Estimates for ideal, clean interfaces

{"formula": "orthorhombic Y4C5(010) deposited on cubic Ba3SnO(100)", "xc": "ML-predicted r2SCAN+rVV10", "work of interfacial separation [J m⁻²]": 1.55}
{"formula": "hexagonal La(0001) deposited on tetragonal MnAl(001)", "xc": "ML-predicted r2SCAN+rVV10", "work of interfacial separation [J m⁻²]": 2.63}
{"formula": "trigonal Sb2Te(0001) deposited on cubic ZrIr3(111)", "xc": "ML-predicted r2SCAN+rVV10", "work of interfacial separation [J m⁻²]": 2.06}
{"formula": "Pnma CaTiO3(010) on P-1 HfZrO4(001) [baddeleyite (001)]", "xc": "ML-predicted r2SCAN+rVV10", "work of interfacial separation [J m⁻²]": 2.33}
{"formula": "hexagonal Tc(0001) deposited on trigonal PtTe2(0001)", "xc": "ML-predicted r2SCAN+rVV10", "work of interfacial separation [J m⁻²]": 1.98}
{"formula": "Na(110) on WSi2(001) (molybdenum disilicide structure)", "xc": "ML-predicted r2SCAN+rVV10", "remark": "this method has passed no lab check, and failed one on pairs that react", "work of separation (WoS) [J m⁻²]": 1.54}
{"formula": "hexagonal Sc5Ge3(10-11) deposited on tetragonal La2BiO2(103)", "xc": "ML-predicted r2SCAN+rVV10", "work of interfacial separation [J m⁻²]": 1.62}
{"formula": "Pnma Ni2Ge(001) on I4/mcm Hf2Ge(211)", "xc": "ML-predicted r2SCAN+rVV10", "work of interfacial separation [J m⁻²]": 3.87}
{"formula": "cubic YIr2(110) deposited on tetragonal NbAs(001)", "xc": "ML-predicted r2SCAN+rVV10", "work of interfacial separation [J m⁻²]": 4.47}
{"formula": "tetragonal Pd4S(110) deposited on rhombohedral RbLaS2(0001)", "xc": "ML-predicted r2SCAN+rVV10", "remark": "this method failed a lab check: work of separation", "work of interfacial separation [J m⁻²]": 0.47}
{"formula": "cubic Cr(110) deposited on cubic TiN(100)", "xc": "ML-predicted r2SCAN+rVV10", "work of interfacial separation [J m⁻²]": 2.64}
{"formula": "F-43m BeS(111)B on P63/mmc Al5C3N(0001)", "xc": "ML-predicted r2SCAN+rVV10", "work of interfacial separation [J m⁻²]": 1.58}